Surrogate-model predictions

According to surrogate DFT-HSE06, lutetium replacing boron neighboring lutetium replacing boron (Lu_B–Lu_B) in h-boron nitride has an association energy (energy cost of separating the pair) for neutral pair from neutral constituents of 0.46 eV. At the ML-DFT-r2SCAN level, diffusion of the Te_O-v_O complex in β-gallium(III) oxide (+2 charge state) shows a migration barrier of 2.57 eV.